ML estimates:

* a-Y0.92Sr0.08O0.745N0.476: ML-r²SCAN (remark: a learned potential made the glass) static dielectric constant 20.0